Estimates, from a fitted model

Each compound, then its ML-estimated workfunction [electron-volts]
SbTeBr 5.12
CrRu3 4.95
LaB2 2.33
ZrS0.35Se1.65 5.30
Mn2AgO4 5.48
La0.11Ca0.89B6 2.82
Si4Ru 4.94
Ba0.5Sm0.5Te6 4.76